Machine-learning estimates, not calculations

Within ML-r²SCAN+rVV10, tetragonal Pd4Se (100) on a tetragonal AgAlS2 (103) substrate (remark: this method failed a lab check: work of separation) is found to have a separation work of 2.02 J/m2.